* rhombohedral MgNbO3 in No. 148: ML-r2SCAN+rVV10 shear modulus G 80 GPa
* rhombohedral Nb3CdP2F24 in No. 148: ML-r2SCAN+rVV10 shear modulus G 9.9 GPa
* monoclinic Mo2O2BrCl5 in No. 7: ML-r2SCAN+U+rVV10 shear modulus G 9.5 GPa
* orthorhombic Sr3Pt in No. 63: ML-r2SCAN+rVV10 shear modulus G 12.2 GPa